Approximate values from a learned model (not calculations)

[ML-r2SCAN and r2SCAN+rVV10] Ca2AuBi (Fm-3m): static dielectric constant = 45.4
[ML-hybrid DFT (HSE06)] NaCdTiNbO6 (R3): static dielectric constant = 36.1
[ML-DFT (r2SCAN)] barium metatantalate (P2_1/c): static dielectric constant = 36.7
[ML-DFT (r2SCAN)] NaCdAsO4 (Pnma): static dielectric constant = 7.3
[ML-r2SCAN and r2SCAN+rVV10] BaSr2Bi2 (P-3m1): static dielectric constant = 14.1
[ML-r2SCAN and r2SCAN+rVV10] AgCuP2Te4 (I-4): static dielectric constant = 17.5
[ML-r2SCAN+U and HSE06] Co2Ge3O8 (C2/m): static dielectric constant = 9.9
[ML-r2SCAN+U and HSE06] BaSn2O5 (P212121): static dielectric constant = 12.1